Estimated by a model fitted to DFT

{"compound": "Pm-3m PrMg(100) on P63/mmc MnSb(10-10)", "method": "ML-predicted r²SCAN+rVV10", "work of separation (WoS) [J m⁻²]": 2.14}